formula & symmetry & case & theory & remark & result \\
\hline
Nd4Te9P4S3 & R-3, no. 148 & - & ML-DFT-HSE06 & 4f levels left out & predicted energy band gap 1.24 eV \\
CaTe & Cmcm, no. 63 & missing Te atom, under the most favorable growth conditions for the defect & ML-r2SCAN+rVV10 with HSE06 band edges & further charges may be stable & defect formation energy at mid-gap 0.18 eV \\
Al4GeSiTe2 & I-42m, no. 121 & neutral missing Ge atom, Ge-rich conditions & ML-DFT-r2SCAN & - & formation enthalpy 3.08 eV \\
Pu3Cr4Ga2 & R3, no. 146 & - & ML-DFT-r2SCAN & without LO-TO splitting & highest optical phonon frequency at Γ 231 cm-1 \\
a-SiO2/a-HfO2 heterostructure with a ternary oxide interlayer of 50 cation% Li and 50 cation% Mg & - & - & ML-DFT-r2SCAN & a learned potential made the glass; this method failed a lab check; the HfO2 is largely crystalline & ΔVT -0.658 V \\
Ag6Al5 & P1, no. 1 & - & ML-DFT-r2SCAN & - & predicted energy band gap 0.00 eV \\
DyCuSb2 & P4/nmm, no. 129 & - & ML-DFT-r2SCAN & - & elastic shear modulus 32.0 GPa \\
SrGe2O5 & Pnma & - & ML-DFT-r2SCAN & - & formation energy from the elements -2.24 eV atom⁻¹ \\
ScBaZnSi & Pmmm, no. 47 & - & ML-DFT-r2SCAN & - & unscreened plasma frequency 3.24 eV \\
CuZr electrode on HfSiO4 & - & - & ML-DFT-r2SCAN & a learned potential made the glass & unrelaxed interfacial separation energy per unit area 2.32 J/m² \\
Cr2AlC (0001)/TeO3 (0001) stack, fit 2 & - & - & ML-r2SCAN+rVV10 & this method failed a lab check & work of separation (WoS) 6.10 J/m² \\
W(110) on Ta3N5(110) (pseudobrookite structure) & - & - & ML-r2SCAN+rVV10 & this method failed a lab check & interfacial cleavage energy 2.68 J/m² \\